Surrogate-model predictions for real and hypothetical materials (not first-principles results).

compound & method & remark & φ_Bn [eV] \\
\hline
film of MoIr3 on ZnO (10-10) & ML-r2SCAN with HSE06 band edges & this method failed a lab check & 0.10 \\
film of RhGa on diamond (001) & ML-r2SCAN with HSE06 band edges & this method failed a lab check & 4.59 \\
ScIn3 on β-Ga2O3(100) & ML-r2SCAN with HSE06 band edges & this method failed a lab check & 0.10 \\
film of Ni4B3 on ZnTe (001) & ML-r2SCAN with HSE06 band edges & this method failed a lab check & 1.23 \\
film of Ti3Ir on GaN (000-1) & ML-r2SCAN with HSE06 band edges & this method failed a lab check & 0.75 \\
film of ErAu on AlP (110) & ML-r2SCAN with HSE06 band edges & this method failed a lab check; 4f levels left out & 0.47 \\
film of Ta2Si on c-BN (001) & ML-r2SCAN with HSE06 band edges & this method failed a lab check & 3.04 \\
FeB4 on Ge(111) & ML-r2SCAN with HSE06 band edges & this method failed a lab check & 0.64 \\
film of ZrAl3 on AlGaN2 (10-10) & ML-r2SCAN with HSE06 band edges & this method failed a lab check & 1.52 \\
YIr on 6H-SiC(0001) & ML-r2SCAN with HSE06 band edges & this method failed a lab check & 1.10 \\
film of Ta3B4 on GaN (0001) & ML-r2SCAN with HSE06 band edges & this method failed a lab check & 1.34 \\
film of Ti2Ga3 on InGaP2 (110) & ML-r2SCAN with HSE06 band edges & this method failed a lab check & 0.74 \\
film of PtSn on GaN (0001) & ML-r2SCAN with HSE06 band edges & this method failed a lab check & 1.12 \\
film of Cu2Sb on AlGaN2 (0001) & ML-r2SCAN with HSE06 band edges & this method failed a lab check & 1.58 \\
film of NiSi2 on ZnO (000-1) & ML-r2SCAN with HSE06 band edges & this method failed a lab check & -0.07 \\
film of TiB on AlN (10-10) & ML-r2SCAN with HSE06 band edges & this method failed a lab check & 2.45 \\